Surrogate-model predictions

1. L12 ScRh3(100) on top of tetragonal Zr5Te4(110): surrogate r²SCAN+rVV10 ideal work of separation (W_sep) 2.69 J m⁻²
2. Pnma BaCl2(001) on R-3m RbYS2(10-14): surrogate r²SCAN+rVV10 ideal work of separation (W_sep) 0.46 J m⁻²
3. Fd-3m HfMo2(110) on Pm-3m NbO(110): surrogate r²SCAN+rVV10 ideal work of separation (W_sep) 3.75 J m⁻²
4. Mo(110)/BaO(110) stack: surrogate r²SCAN+rVV10 (remark: this method failed a lab check: a work of adhesion's change between two substrates) separation work 1.53 J m⁻²
5. Ni(111)/Y2Si2O7(111) stack: surrogate r²SCAN+rVV10 (remark: this method failed a lab check: a work of adhesion's change between two substrates) separation work 1.01 J m⁻²
6. rhombohedral CuRhO2(01-12) on top of orthorhombic SrN6(001): surrogate r²SCAN+rVV10 ideal work of separation (W_sep) 1.3 J m⁻²
7. hexagonal LaCu2(0001) on top of trigonal Ti2O(10-10): surrogate r²SCAN+rVV10 ideal work of separation (W_sep) 3.58 J m⁻²
8. CdSb-type ZnAs(010) on top of orthorhombic perovskite NaMgF3(001): surrogate r²SCAN+rVV10 ideal work of separation (W_sep) 0.47 J m⁻²
9. Fm-3m YH2(110) on P63/mmc LiO(10-12): surrogate r²SCAN+rVV10 (remark: this method failed a lab check: work of separation) ideal work of separation (W_sep) 4.64 J m⁻²
10. hexagonal Ti5Si3(10-11) on top of orthorhombic PtGe(101): surrogate r²SCAN+rVV10 ideal work of separation (W_sep) 3.73 J m⁻²
11. orthorhombic Zr3AlN(010) on top of orthorhombic Ca3SiO(001): surrogate r²SCAN+rVV10 (remark: this method failed a lab check: work of separation) ideal work of separation (W_sep) 1.55 J m⁻²
12. tetragonal Hf2Si(101) on top of MAX-phase Ti2GaN(0001): surrogate r²SCAN+rVV10 ideal work of separation (W_sep) 3.94 J m⁻²
13. trigonal ZrS2(0001) on top of tetragonal InGaSb2(100) [zincblende (110)]: surrogate r²SCAN+rVV10 ideal work of separation (W_sep) 0.27 J m⁻²
14. hexagonal C(0001) on top of hexagonal Y5Ge3(10-10): surrogate r²SCAN+rVV10 ideal work of separation (W_sep) 0.98 J m⁻²
15. cubic PbTe(100) on top of rock-salt LiF(100): surrogate r²SCAN+rVV10 ideal work of separation (W_sep) 0.26 J m⁻²
16. cubic Nb3Sn(110) on top of hcp Er(0001): surrogate r²SCAN+rVV10 ideal work of separation (W_sep) 3.25 J m⁻²
17. cubic SrS(100) on top of tetragonal MgF2(100): surrogate r²SCAN+rVV10 ideal work of separation (W_sep) 0.42 J m⁻²
18. cubic ScPt3(100) on top of α-Ga(001): surrogate r²SCAN+rVV10 ideal work of separation (W_sep) 3.74 J m⁻²
19. hexagonal NbN(10-10) on top of loellingite FeAs2(101): surrogate r²SCAN+rVV10 (remark: this method failed a lab check: work of separation) ideal work of separation (W_sep) 2.12 J m⁻²
20. hexagonal Mg(0001) on top of tetragonal AgLaOS(001): surrogate r²SCAN+rVV10 (remark: this method failed a lab check: work of separation) ideal work of separation (W_sep) 1.8 J m⁻²
21. zircon-type CaCrO4(110) on top of orthorhombic Na2PtO2(011): surrogate r²SCAN+rVV10 ideal work of separation (W_sep) 0.66 J m⁻²
22. tetragonal W2B(001) on top of tetragonal Sr2TiO4(001): surrogate r²SCAN+rVV10 (remark: this method failed a lab check: work of separation) ideal work of separation (W_sep) 1.45 J m⁻²
23. cubic SrO(100) on top of cubic Cs2PbCl6(100): surrogate r²SCAN+rVV10 ideal work of separation (W_sep) 0.24 J m⁻²
24. Fm-3m Au(100) on Cmcm YGe(111): surrogate r²SCAN+rVV10 ideal work of separation (W_sep) 2.39 J m⁻²
25. fcc Co(110) on top of monoclinic MgWO4(010): surrogate r²SCAN+rVV10 (remark: this method failed a lab check: work of separation) ideal work of separation (W_sep) 0.94 J m⁻²
26. fcc Al(100) on top of tetragonal Cu2CdSnS4(001): surrogate r²SCAN+rVV10 (remark: this method failed a lab check: work of separation) ideal work of separation (W_sep) 1.02 J m⁻²
27. Fm-3m SrS(100) on Pm-3m RbGeI3(100): surrogate r²SCAN+rVV10 ideal work of separation (W_sep) 0.3 J m⁻²
28. hexagonal VB2(10-12) on top of tetragonal AgGaSe2(101): surrogate r²SCAN+rVV10 (remark: this method failed a lab check: work of separation) ideal work of separation (W_sep) 2.33 J m⁻²
29. cubic Nb3Sn(111) on top of rhombohedral NiBr2(0001): surrogate r²SCAN+rVV10 (remark: this method failed a lab check: work of separation) ideal work of separation (W_sep) 0.59 J m⁻²
30. marcasite-type NiSb2(010) on top of cubic Li2S(111): surrogate r²SCAN+rVV10 (remark: this method failed a lab check: work of separation) ideal work of separation (W_sep) 0.33 J m⁻²
31. WC-type MoP(0001) on top of cubic CaO(100): surrogate r²SCAN+rVV10 (remark: this method failed a lab check: work of separation) ideal work of separation (W_sep) 1.25 J m⁻²
32. rock-salt NaH(100) on top of cubic Lu2Ti2O7(100): surrogate r²SCAN+rVV10 ideal work of separation (W_sep) 0.92 J m⁻²